Machine-learning estimates, not calculations

## HfO2 (Pca21), Br hopping via vacancies, polar orthorhombic, on O's site, paired with a vacancy of O, charge +1
ML-HSE06 results
activation energy for migration: 3.04 eV